Estimates for ideal, clean interfaces

With surrogate r2SCAN+rVV10, we obtain for tantalum(100) (Im3̄m) deposited on indium antimonide (100) (F4̄3m) (remark: this method failed a lab check: work of separation) a W_sep of 2.84 J/m2.

With surrogate r2SCAN+rVV10, we obtain for Sb(0001) on WC-ended W2C(110) (ζ-Fe2N structure) (remark: this method has passed no lab check, and failed one on pairs that react) a W_sep of 2.09 J/m2.

Calculations on niobium phosphide (103) (I4₁md) deposited on Ti₂InN(0001) (P6₃/mmc) with surrogate r2SCAN+rVV10 yield a W_sep of 4.32 J/m2.

Calculations on LuMg(110) (Pm3̄m) deposited on ZrCoBi(110) (F4̄3m) with surrogate r2SCAN+rVV10 (remark: this method failed a lab check: work of separation) yield a W_sep of 2.41 J/m2.

With surrogate r2SCAN+rVV10, we obtain for Pm-3m FeCo(110) on Fd-3m ZnAl2S4(110) (remark: this method failed a lab check: work of separation) a W_sep of 1.54 J/m2.

Calculations on tin selenide (010) (Cmcm) deposited on strontium titanate (100) (Pm3̄m) with surrogate r2SCAN+rVV10 yield a W_sep of 0.48 J/m2.

Calculations on F-43m GaSb(110) on R-3c InF3(10-14) with surrogate r2SCAN+rVV10 yield a W_sep of 0.96 J/m2.

Calculations on iridium(111) (Fm3̄m) deposited on Sc₃InN(111) (Pm3̄m) with surrogate r2SCAN+rVV10 yield a W_sep of 5.05 J/m2.

With surrogate r2SCAN+rVV10, we obtain for dirhodium phosphide (111) (Fm3̄m) deposited on chromium dioxide (101) (P4₂/mnm) a W_sep of 1.81 J/m2.

With surrogate r2SCAN+rVV10, we obtain for InGaP₂(112) (P4̄m2) [zincblende (110)] deposited on barium magnesium fluoride (010) (Cmc2₁) a W_sep of 0.66 J/m2.

With surrogate r2SCAN+rVV10, we obtain for HgIn(101̄4) (R3̄m) deposited on zirconia(111) (Fm3̄m) (remark: this method failed a lab check: work of separation) a W_sep of 0.58 J/m2.

With surrogate r2SCAN+rVV10, we obtain for tantalum phosphide (001) (I4₁md) deposited on diiron boride (001) (I4/mcm) a W_sep of 5.24 J/m2.

With surrogate r2SCAN+rVV10, we obtain for SrNb₄O₆(001) (P4/mmm) deposited on ScNi₂(111) (Fd3̄m) a W_sep of 2.4 J/m2.

With surrogate r2SCAN+rVV10, we obtain for P21/m ZrTe3(001) on Pm-3m PrHg(100) a W_sep of 1.85 J/m2.

With surrogate r2SCAN+rVV10, we obtain for Ba₂ZrO₄(001) (I4/mmm) deposited on barium calcium tungstate (110) (I4/m) a W_sep of 2.24 J/m2.

Calculations on Ta₂AlC(0001) (P6₃/mmc) deposited on Ru₅Si₃(110) (Pbam) with surrogate r2SCAN+rVV10 yield a W_sep of 5.57 J/m2.

With surrogate r2SCAN+rVV10, we obtain for barium telluride (100) (Fm3̄m) deposited on tungsten diselenide (0001) (P6₃/mmc) a W_sep of 0.31 J/m2.

Calculations on Pnma Ni2Si(001) on P3121 GeO2(10-11) with surrogate r2SCAN+rVV10 (remark: this method failed a lab check: work of separation) yield a W_sep of 1.99 J/m2.

With surrogate r2SCAN+rVV10, we obtain for thallium(III) fluoride (101) (Pnma) deposited on strontium oxide (100) (Fm3̄m) a W_sep of 1.61 J/m2.

With surrogate r2SCAN+rVV10, we obtain for pentatantalum trisilicide (110) (I4/mcm) deposited on lanthanum dihydride (111) (Fm3̄m) a W_sep of 2.36 J/m2.

With surrogate r2SCAN+rVV10, we obtain for TaMoN(001) (P4/nmm) deposited on niobium phosphide (001) (I4₁md) a W_sep of 2.71 J/m2.

With surrogate r2SCAN+rVV10, we obtain for Im-3m Cr(111) on P63/mmc Ti2AlC(0001) a W_sep of 3.54 J/m2.

Calculations on Fm-3m ZrC(100) on Fm-3m ErAs(100) with surrogate r2SCAN+rVV10 yield a W_sep of 1.17 J/m2.

With surrogate r2SCAN+rVV10, we obtain for Ba₃SnO(100) (Pm3̄m) deposited on Hf₅Te₄(100) (I4/m) a W_sep of 0.9 J/m2.

With surrogate r2SCAN+rVV10, we obtain for FeAl₃Si₂(001) (Pbcn) deposited on gallium antimonide (100) (F4̄3m) (remark: this method failed a lab check: work of separation) a W_sep of 2.12 J/m2.

Calculations on indium monotelluride (111) (Fm3̄m) deposited on trinickel boride (010) (Pnma) with surrogate r2SCAN+rVV10 yield a W_sep of 2.65 J/m2.

Calculations on Sc₃InN(110) (Pm3̄m) deposited on cadmium telluride (100) (F4̄3m) with surrogate r2SCAN+rVV10 (remark: this method failed a lab check: work of separation) yield a W_sep of 1.63 J/m2.

With surrogate r2SCAN+rVV10, we obtain for ScPt₃(111) (Pm3̄m) deposited on neodymium monosulfide (100) (Fm3̄m) a W_sep of 2.26 J/m2.

Calculations on niobium carbide (100) (Fm3̄m) deposited on Ba₂ZrO₄(001) (I4/mmm) with surrogate r2SCAN+rVV10 (remark: this method failed a lab check: work of separation) yield a W_sep of 0.75 J/m2.

Calculations on Sr₃SiO(100) (Pnma) deposited on barium hexafluorostannate (011̄2) (R3̄) with surrogate r2SCAN+rVV10 yield a W_sep of 1.67 J/m2.

Calculations on BaB₂Se₆(001) (Cmce) deposited on SrN₂O₆(110) (Pa3̄) with surrogate r2SCAN+rVV10 yield a W_sep of 0.26 J/m2.

With surrogate r2SCAN+rVV10, we obtain for scandium monosilicide (111) (Cmcm) deposited on thorium monoselenide (100) (Fm3̄m) a W_sep of 1.5 J/m2.